Estimates, from a fitted model

Columns: ML-estimated E_g [eV]; ML-estimated formation enthalpy per atom [eV per atom]; ML-estimated optical dielectric constant
sodium barium aluminum chloride (NaBaAlCl6) 7.2, -2.34, 2.67
ZrHg3Te2Cl6 2.7, -1.07, 5.00
In0.1Ga0.9CuSe0.12S1.88 2.3, -0.72, 6.5
potassium strontium hydride (KSrH3) 4.7, -0.48, 2.96
S3Ti0.89Zr0.11 1.1, -1.29, 9.3
LaTl2P2S7 2.8, -0.89, 5.8
AsOOs 1.5, -0.70, 11.5
CaBa2Sb2 1.3, -1.18, 8.0